SrI2 (strontium iodide) (Pnma, no. 62), at 300 K
functional: ML-r2SCAN+rVV10
lattice contribution to the thermal conductivity: 1.0 W/m-K

RaZnO2 (radium zinc oxide) (P-3, no. 147), at 300 K
functional: ML-r2SCAN+rVV10
lattice contribution to the thermal conductivity: 2.4 W/m-K